Estimates for ideal, clean interfaces

Calculations on orthorhombic YSi(111) on a tetragonal Sn(100) substrate with ML-estimated r²SCAN+rVV10 yield a work of interfacial separation of 1.5 J/m².
Calculations on Pm-3m Sc3InN(110) on R-3m B6As(10-11) with ML-estimated r²SCAN+rVV10 (remark: this method failed a lab check: work of separation) yield a work of interfacial separation of 3.14 J/m².
Calculations on the Cd(0001)–VB(101) interface with ML-estimated r²SCAN+rVV10 (remark: this method has passed no lab check, and failed one on pairs that react) yield a work of separation (WoS) of 1.94 J/m².
With ML-estimated r²SCAN+rVV10, we obtain for tetragonal V3B2(100) on a CrB-type TaB(001) substrate a work of interfacial separation of 5.22 J/m².
Calculations on rhombohedral SmSI(0001) on a tetragonal Cu2ZnGeSe4(001) substrate with ML-estimated r²SCAN+rVV10 yield a work of interfacial separation of 0.25 J/m².
With ML-estimated r²SCAN+rVV10, we obtain for Fe(110) on NbC(110) (rock salt structure) (remark: this method has passed no lab check, and failed one on pairs that react) a work of separation (WoS) of 4.53 J/m².
Calculations on P63/mmc Ru(0001) on R-3c InF3(0001) with ML-estimated r²SCAN+rVV10 (remark: this method failed a lab check: work of separation) yield a work of interfacial separation of 1.11 J/m².
Calculations on palmierite-type Ba3V2O8(01-12) on a cubic AlP(110) substrate with ML-estimated r²SCAN+rVV10 yield a work of interfacial separation of 1.26 J/m².